Properties predicted by machine learning for real and hypothetical materials.

compound & symmetry & theory & remark & ω$_{max}$(Γ) [cm^-1] \\
\hline
Pb$_2$Cu(YO$_3$)$_2$ & P2$_1$/c & ML-r²SCAN & without LO-TO splitting & 616 \\